ML estimates for possibly hypothetical materials (not calculations):

We ran ML-HSE06 on tetragonal ordered Mg0.5Zn0.5BeSe2 (I-4, No. 82) and found that its density is 4.2 g/cm³.